Machine-learning estimates, not calculations

With ML-HSE06, we obtain for Ga(i) carrying total charge +1 in zircon, ZrSiO4 a migration barrier of 0.21 eV. Calculations on Zr substituting Ga and migrating via a Ga vacancy [-2] in wurtzite GaN with ML-predicted r2SCAN yield a diffusion barrier of 2.43 eV.